These notes report only estimates from a machine-learned model of what the named methods would give, not calculations or measurements. Some random noise has been added.

The ML-estimated r²SCAN value of the dopant segregation energy for the Zn interstitial sitting between the Re film and the Si(001) surface (remark: an idealized interface) is -1.9 eV.
Checked the ML-estimated r²SCAN interfacial dopant segregation energy for substitutional C at the boundary between Si(110) and a film of PtGe2 (remark: an idealized interface) and got -0.58 eV.
The entry for Ga at a site normally held by Ge at the interface between Mo3Si (A15) and Ge(111) (remark: an idealized interface) records the ML-estimated r²SCAN segregation energy (best interface site versus semiconductor bulk, negative values favour pile-up) as -0.65 eV.
[ML-estimated r²SCAN] The best-site segregation energy (interface minus semiconductor interior) for an interface between Al0.8Y0.2O1.5 and Ge(001) containing Cu at an interstitial site (remark: an idealized interface; a learned potential made the glass) is -0.85 eV.
The ML-estimated r²SCAN interface segregation energy (referenced to the dopant inside the semiconductor, negative if the best interface site attracts it) for interstitial vanadium at the interface of Nb3Ga2 on Si(110) (remark: an idealized interface) is -2.3 eV.
For the segregation energy (negative when the best interface site is more stable than a site inside the semiconductor) of the In-on-Si substitution at the interface of Hf3Si2 on Si(001) (remark: an idealized interface), ML-estimated r²SCAN yields -1.3 eV.
When the Li_i defect placed at the VRh3-on-Ge(001) interface (remark: an idealized interface) is treated with ML-estimated r²SCAN, the segregation energy (energy change on moving the dopant from inside the semiconductor to its most stable interface site) is -1.1 eV.
Here the segregation energy (dopant energy at the best interface site minus that inside the semiconductor) for interstitial N at the junction of TiN and Si(111) (remark: an idealized interface) is given by ML-estimated r²SCAN as -2.04 eV.
Based on ML-estimated r²SCAN, the segregation energy (negative when the best interface site is more stable than a site inside the semiconductor) for Te on the Ge sublattice sitting between the Hf (hcp) film and the Ge(001) surface (remark: an idealized interface) is estimated at about -2.2 eV.
Result for VGe2 on SiGe(001) with Mg occupying one Si site at the interface (remark: an idealized interface), ML-estimated r²SCAN level, interface segregation energy: -2.1 eV.
